1. LiEuSb (Pnma, No. 62): ML-r2SCAN d ln M/d ln V 0.00
2. Zr3Ni2Rh2P4 (Pm, No. 6): ML-r2SCAN transverse contraction ratio 0.306
3. BaCaVF6 (Pbcn, No. 60): ML-r²SCAN+U FM stabilisation energy against the most favourable competing order -2 meV per magnetic atom
4. Si6BPIr4Os4 (P21): ML-r2SCAN Young's modulus 322 GPa